Machine-learning estimates for known or invented materials.

In (space group #139), isolated Ge solute atom by ML-r2SCAN => enthalpy of solution from the pure element 0.75 eV